| crystal | symmetry | functional | remark | highest phonon wavenumber at q = 0 (without LO–TO splitting) [cm-1] |
|---|---|---|---|---|
| FrK2Cu3As2 | Pmna, no. 53 | ML-r2SCAN+rVV10 | without LO-TO splitting | 303 |
| BaS8 | C2, no. 5 | ML-r2SCAN | without LO-TO splitting | 505 |
| BaAgO2 | C2/m, no. 12 | ML-HSE06 | without LO-TO splitting | 560 |
| AlGeAu4S5 | P-1, no. 2 | ML-HSEsol | without LO-TO splitting | 477 |
| La3Mg15Al2P15 | P6_3/mmc, no. 194 | ML-HSE06+D3 | without LO-TO splitting | 480 |
| TlPdF6 | P-1, no. 2 | ML-r2SCAN | without LO-TO splitting | 573 |
| BaSrSi | Pnma | ML-r2SCAN | without LO-TO splitting | 197 |
| CsTaMoO6 | Imma | ML-r2SCAN | without LO-TO splitting | 950 |
| Ba2MnZn2P2O2 | I4/mmm, no. 139 | ML-r2SCAN | without LO-TO splitting | 413 |
| CsSc3In3(NO2)F20 | P-1, no. 2 | ML-r2SCAN | without LO-TO splitting | 1482 |
| Zn3GeCuO6 | R3m, no. 160 | ML-r2SCAN | without LO-TO splitting | 702 |
| KYSnS3 | Cmcm, no. 63 | ML-r2SCAN | without LO-TO splitting | 310 |